| compound | space group | system | functional | result |
|---|---|---|---|---|
| BaV2F12 | C2 | (101) surface | an ML model of the study of adsorption in HSE06 (starting from r2SCAN's structures) | adsorption energy E_ads of H at the HSE06 level -0.8 eV |
| Sn₃C₂N(101̄4) surface | #164 | - | ML-r²SCAN | ΔE_H₂O* (r2SCAN) -0.6 eV |
| Sr₂CrSbO₆(100) surface | #87 | - | an ML model of the study of adsorption in HSE06 (starting from r2SCAN's structures) | adsorption energy E_ads of OH calculated with the HSE06 hybrid functional -0.5 eV |
| Ru₂B₃(112̄0) surface | #194 | - | ML-r²SCAN | ΔE_NH₃* (r2SCAN) -1.4 eV |